ErSb/AlP (001) interface; ML-r²SCAN with HSE06 band edges (remark: this method failed a lab check; 4f levels left out); electron barrier: 0.6 eV
TaSn₂/GaAs (110) interface; ML-r2SCAN; interface energy: 0.9 J/m²
Cd2Mg5Si8O22F2 [C2/m], (010) surface, from the bulk band edges; ML-r2SCAN; ionization energy: 7.7 eV
Rb2AgBiSe4 [Fddd], neutral Se vacancy, Se-rich; ML-r2SCAN; formation energy: 0.5 eV
ScTaO₄ [C2, #5], (101̄) facet, from the bulk band edges; ML-HSE06; ionization energy: 8.3 eV
V₁₁S₁₆ [P1̄, #2], (100) facet; ML-PBEsol; work function: 5.2 eV
KV₄O₁₀ [Pma2, #28]; ML-r²SCAN+U; formation energy: -2.4 eV/atom
Hf₅IrSb₂ [I4/mcm, #140]; ML-r2SCAN; predicted band gap: 0.0 eV
Al₂₂Fe₁₁Ni₅ [C2, #5]; ML-r2SCAN; formation energy: -0.3 eV/atom
NiAuIn₂ [Fm3̄m, #225]; ML-r2SCAN; plasma frequency: 7.3 eV
Mg₃ZnGe₄As₈ [P4̄, #81]; ML-r²SCAN+rVV10; mean electron effective mass: 0.12 m_e
KNbWO5F2 [P1]; ML-r²SCAN+rVV10; formation energy: -2.8 eV/atom
body-centered cubic Mo, fluorine dissolved at low concentration; ML-r2SCAN; heat of solution from its element: 0.7 eV
Ga₅As₃Se₃ [Pmm2, #25], selenium antisite on the gallium site; ML-r²SCAN with HSE06 band edges (remark: further charges may be stable); transition level above valence band (0/-1): 0.4 eV
Hf₆TiBN₇ [Pmm2, #25]; ML-PBEsol; formation energy: -1.8 eV/atom
Ca2OBr2 [P21/c], (10-2) surface; ML-r2SCAN; ionization energy: 6.0 eV
Cu₂ZnSiS₄ [Pmn2₁, #31], nitrogen-for-sulfur substitution, optimal growth conditions for forming the defect; ML-r²SCAN with HSE06 band edges (remark: further charges may be stable); formation energy with Fermi level in mid gap: 1.7 eV
a-Hf–Si–Nb–O–N (26.3 at.% Hf, 9.1 at.% Si, 2.7 at.% Nb, 31 at.% O and 31 at.% N); ML-r²SCAN+rVV10 (remark: a learned potential made the glass); formation energy: -2.5 eV/atom
Ra₂SrS₃ [R3̄m, #166]; ML-HSE06; predicted band gap: 3.2 eV
PtZnAl₄ [I4₁/amd, #141], (103) facet; ML-r2SCAN; surface energy: 1.4 J/m2
Tb₅Br₈ [C2/m, #12]; ML-r²SCAN+rVV10 (remark: 4f levels left out); predicted band gap: 0.4 eV
CrTa2O5N [Pc]; ML-r²SCAN+U (remark: without LO-TO splitting); highest zone-center phonon frequency: 884 cm-1
Y [P6₃/mmc, #194], tantalum dissolved at low concentration; ML-r2SCAN; heat of solution from its element: 1.4 eV
MgZn₅Ga₁₀Cu₁₈Sb₂ [P3̄m1, #164], neutral zinc vacancy, zinc-rich environment; ML-r2SCAN; formation energy: 0.0 eV
In₀.₃₇₅Al₀.₀₆₂₅Ga₀.₅₆₂₅P/InP interface, pseudomorphic on GaAs(001); ML-HSE06 + spin-orbit coupling (remark: this method failed a lab check); hole barrier from the first layer into the second: -0.2 eV
a-Ti–In–O–N (32.1 at.% Ti, 7.5 at.% In, 30.2 at.% O and 30.2 at.% N); ML-r2SCAN (remark: a learned potential made the glass); static dielectric constant: 34
C₁₅H₁₂ClN₅O [P2₁, #4]; ML-r²SCAN+rVV10; bulk modulus: 12 GPa
a-Ta₁₉.₆Bi₆.₅Si₅O₆₈.₈; ML-r2SCAN (remark: a learned potential made the glass); static dielectric constant: 17
ZrSi2-type HfGe₂ (001) grown on fcc Cu (110), coincidence cell 4; ML-r²SCAN+rVV10 (remark: this method failed a lab check); work of separation: 2.6 J/m²
Rb₂Ge₂O₅ [C2/m, #12], (001) facet; ML-r2SCAN; ionization energy: 4.8 eV
CaFe₄O₉ [P2/c, #13]; ML-r2SCAN; static dielectric constant: 22
ReNi [P4/mmm, #123]; ML-r2SCAN; mean linear thermal expansion at 300 K: 7 ppm/K